Surrogate-model predictions

Al$_3$Sc(111) deposited on beryllium oxide (11−20) by ML-predicted r2SCAN+rVV10 (remark: this method failed a lab check: a work of adhesion's change between two substrates) → ideal work of separation (W$_{sep}$) 0.59 J m⁻²
cubic lanthanum phosphide (100) covered by tetragonal barium trisulfide (100) by ML-predicted r2SCAN+rVV10 → separation work 1.07 J m⁻²
cubic indium arsenide (100) covered by MoSi2-type TaNi$_2$(112) by ML-predicted r2SCAN+rVV10 (remark: this method failed a lab check: work of separation) → separation work 3.27 J m⁻²
perovskite SrBiO$_3$(010) covered by cubic silver phosphate (110) by ML-predicted r2SCAN+rVV10 → separation work 1.05 J m⁻²